# Machine-learning estimates

ML-r²SCAN run on Hf2N2O(101) surface in Immm finished: surface formation energy = 1.4 J/m^2
ML-r²SCAN run on CdCN2 in Pbcm, (001) surface finished: surface formation energy = 0.4 J/m^2
ML-r²SCAN run on AuCa2As16(11-20) surface in R3m finished: surface formation energy = 0.4 J/m^2
ML-r²SCAN run on ordered YAs0.8P0.2(110) surface in I4/m finished: surface formation energy = 1.1 J/m^2
ML-r²SCAN run on Ba2RhIrSi2 in P-4m2, (113) surface finished: surface formation energy = 0.7 J/m^2
ML-r²SCAN run on Fe2HfPu2B8C3(103) surface in Immm finished: surface formation energy = 2.0 J/m^2
ML-r²SCAN run on Bi3ScTe2O8(2-1-12) surface in P-31m finished: surface formation energy = 0.3 J/m^2
ML-r²SCAN run on Li5Cu24(310) surface in I-43m finished: surface formation energy = 1.4 J/m^2
ML-r²SCAN run on Sn3ZrHf2N6(112) surface in I4/mmm finished: surface formation energy = 0.7 J/m^2
ML-r²SCAN run on Hf3Al3C in Fd-3m, (100) surface finished: surface formation energy = 2.1 J/m^2
ML-r²SCAN run on BeLiAs(110) surface in F-43m finished: surface formation energy = 0.6 J/m^2
ML-r²SCAN run on Co2FeGe2(001) surface in Pnma finished: surface formation energy = 1.5 J/m^2
ML-r2SCAN+U run on IrNiCa2O6(010) surface in P21/c finished: surface formation energy = 1.4 J/m^2
ML-r²SCAN run on Fe2Ca2O5(110) surface in Ima2 finished: surface formation energy = 1.3 J/m^2
ML-r2SCAN+rVV10 run on KGaAl6 in R-3m, (11-26) surface finished: surface formation energy = 0.8 J/m^2
ML-r²SCAN run on UTlO3F(001) surface in P21/m finished: surface formation energy = 0.2 J/m^2
ML-r²SCAN run on Mg4Hf2O7(OH)2·H2O in Imm2, (110) surface finished: surface formation energy = 0.9 J/m^2
ML-r²SCAN run on SnSbTe(100) surface in Pnma finished: surface formation energy = 0.1 J/m^2
ML-r2SCAN+rVV10 run on Cl2P2S6(010) surface in Pc finished: surface formation energy = 0.1 J/m^2
ML-r²SCAN run on NiMn3Zr2(10-14) surface in R-3m finished: surface formation energy = 2.1 J/m^2
ML-r2SCAN+rVV10 run on Mg3SbP in R-3, (0001) surface finished: surface formation energy = 0.6 J/m^2
ML-r²SCAN run on MnB2(11-22) surface in P63/mmc finished: surface formation energy = 2.8 J/m^2
ML-r2SCAN+rVV10 run on Tb3S4(100) surface in I-43d finished: surface formation energy = 0.9 J/m^2
ML-r²SCAN run on CrW4(001) surface in I4/m finished: surface formation energy = 3.6 J/m^2
ML-r²SCAN run on In2La3(110) surface in P4/mbm finished: surface formation energy = 0.9 J/m^2
ML-r²SCAN run on Ga2O3 in Pbcn, (211) surface finished: surface formation energy = 1.5 J/m^2
ML-r2SCAN+rVV10 run on ZnTa3C2(10-10) surface in P63/mmc finished: surface formation energy = 2.5 J/m^2
ML-r2SCAN+rVV10 run on Ag2TeS2(110) surface in C2/m finished: surface formation energy = 0.3 J/m^2
ML-r2SCAN+rVV10 run on W3O13P2(120) surface in Amm2 finished: surface formation energy = 1.1 J/m^2
ML-r²SCAN run on Ba2Ge(210) surface in Pnma finished: surface formation energy = 0.5 J/m^2
ML-r²SCAN run on Au2Sb in Cmc21, (100) surface finished: surface formation energy = 0.5 J/m^2
ML-r2SCAN+rVV10 run on perovskite BiSrO3(11-3) surface finished: surface formation energy = 0.9 J/m^2